Estimates, from a fitted model

Each compound, then its ML-estimated energy gap [electron-volts]
La2Mo2S9 [P-1] | 1.6
CaZrCr2N4 | 1.3
ZnTa4SO14 | 4.0
SiAg2CdS4 | 2.7
Ga0.75In0.25AgS2 [I-42d] | 2.4
SmCl0.6I0.4O | 4.7
CuBi0.15Sb0.85Se2I | 1.1
SrMn(SiO3)2 | 5.1
Cu0.405Ag0.27Ga0.645Ge0.345S2 | 2.4
In1.98Co0.02O3 | 3.1
Ba7Ag6Ge5Se12S8 | 2.2
SrNa4(BO3)2 | 5.1
Zn0.986Te0.755As0.1787Sb0.0803 | 1.6
Be2.1Cd0.9N2 | 2.7
DyZn0.63Mn0.37O3 | 2.2
InSnAs0.98Ge0.02Se | 0.41
NiC2S2N1.7As0.3 | 2.4
Rb3Sb0.28Bi1.72Cl9 | 2.9
Cs2PbIBr5 | 2.1
Cu1.7Ag0.3SrSnSe4 | 1.5
Br2O5 [P2_1/c] | 3.9
Ti(CoS2)2 [P4_2/mbc] | 0.34
Mg0.5As0.08In2.17Ag0.25Te4 | 0.78
Rb2NaInBr6 | 3.4
Sb2BeSn | 0.52
Rh1.7Cr0.3O3 | 1.3
Sn4InAgTe6 | 0.30
PbBi2SO7 | 3.3
CuI0.95Pd0.05 | 2.7
VZn2GaO6 | 3.0
Cs1.4Rb0.6IrCl6 | 1.6
Ni0.382Fe2.4776Mn0.1304O4 | 1.8